# Neural-network predictions for known or invented materials (not calculations)

tetragonal ZnBa7O8 (P4/mmm, #123) by ML-HSEsol => estimated energy band gap 2.64 eV
monoclinic InCaO2Cl (C2/m, #12), (1 3 1) facet, from the bulk band edges by ML-r2SCAN meta-GGA => ionization potential (IP) 6.39 eV